- triclinic C9H14O4Cr (space group P-1): ML-r²SCAN+rVV10 electron band mass 12.8 m₀
- tetragonal WP2 (tungsten diphosphide) (space group I4/mmm), P–W antisite pair, charge: 0: ML-r2SCAN meta-GGA defect formation energy E_form of a closely spaced antisite pair 4.22 eV
- YV4N6 (space group P21/m), (10-1) surface: ML-RPBE energy of adsorption of NH (GGA-RPBE) 0.23 eV
- Y21Al3Cu8O40 (space group P-1): ML-r2SCAN meta-GGA average LTC at 300 K excluding isotope scattering, from r2SCAN Boltzmann transport calculations 3.6 W/m·K
- amorphous Sn0.16Ge0.21Se0.63: ML-r²SCAN+rVV10 (remark: a learned potential made the glass) density ρ 4.68 g/cm^3
- Fe7Al (space group P-3m1): ML-r2SCAN meta-GGA predicted band gap E_g 0.00 eV
- cubic Ti3W (210) (space group Fm-3m): ML-r2SCAN meta-GGA surface formation energy 2.16 J m⁻²
- cubic Ba2HfRuO6 (space group Fm-3m): ML-HSE06 hybrid DFT predicted band gap E_g 1.11 eV
- tetragonal RbGa3 (space group I-4m2): ML-r2SCAN meta-GGA static k value 31.1
- Pnma BiF3(101) on C2/c Y2MoO6(100): ML-r²SCAN+rVV10 with HSE06 band edges valence band discontinuity ΔE_v (positive if higher in BiF3) -1.83 eV
- Ra4Nb2O9 (space group P-3c1), (01-12) surface: ML-r2SCAN meta-GGA ionisation energy 3.86 eV
- monoclinic Ta3Cu2PO12 (space group C2/m), temperature: 300: ML-r2SCAN meta-GGA average LTC at 300 K excluding isotope scattering, from r2SCAN Boltzmann transport calculations 3.4 W/m·K